1. amorphous Si79Te21 oxynitride with 21% N: ML-r2SCAN+rVV10 (remark: a learned potential made the glass) modulus of elasticity 81 GPa
2. bct In(110) on monoclinic YTaO₄(11-1): ML-r2SCAN+rVV10 with HSE06 band edges (remark: this method failed a lab check) n-type Schottky barrier 1.3 eV
3. SiYTiOxNy glass (Si:Y:Ti = 59:34:7, O:N = 77:23): ML-DFT-r2SCAN (remark: a learned potential made the glass) ΔE_form -2.8 eV/atom
4. Ca₂BN₂Br (space group No. 166), nitrogen-on-bromine antisite: ML-DD-RSH-CAM (remark: further charges may be stable) (0/-) charge transition level above the VBM 3.1 eV
5. S₃₀Sb₁₂Sr₄₉Te₉ glass: ML-r2SCAN with HSE06's shift (remark: a learned potential made the glass; this method failed a lab check) predicted Tauc band gap 1.9 eV
6. Ge₄₅Se₁₆Si₇Te₃₂ glass: ML-r2SCAN+D3 (remark: a learned potential made the glass) ΔE_form 0.0 eV/atom
7. MgGa₃OS₄Cl (space group No. 16): ML-r2SCAN+rVV10 predicted E_gap 2.5 eV
8. double perovskite Ca₂LuSbO₆: ML-DFT-r2SCAN predicted E_gap 4.6 eV
9. francium mercury fluoride Fr₂HgF₄ (space group No. 139): ML-DFT-HSE06 predicted E_gap 3.7 eV
10. P₂₇Sb₄₃Si₃₀ glass: ML-r2SCAN+rVV10 (remark: a learned potential made the glass) density 4.4 g/cm³
11. ZrHg₆Te₄Se₄ (space group No. 44), (010) facet: ML-r2SCAN+rVV10 IP 5.5 eV
12. Pt3CTe (space group R-3), C migration by the vacancy mechanism, path: the easiest: ML-r2SCAN+rVV10 on a learned potential's paths barrier height for migration 2.3 eV